1. glassy Ge-S-Se-Si (27 at.% S, 17 at.% Se and 9 at.% Si, balance Ge): ML-r2SCAN+rVV10 (remark: a learned potential made the glass) per-atom formation energy -0.17 eV per atom